Summary
Ni4Lu3 [R-3, no. 148]
ML-estimated a lattice parameter: 9.50 Å